Machine-learning estimates, not calculations

{"compound": "film of cubic Ag(111) on cubic HoHg(110)", "method": "ML-r²SCAN+rVV10", "work of separation [J/m²]": 2.06}